Formula & Theory & Remark & W_sep [J/m²] \\
\hline
Te(10-10) (P3121) grown on Mg2Sn(111) (Fm-3m) & ML-r2SCAN+rVV10 & this method failed a lab check & 0.71 \\
Fm-3m HfO2(110) on R-3 CaSnO3(0001) & ML-r2SCAN+rVV10 & this method failed a lab check & 1.63 \\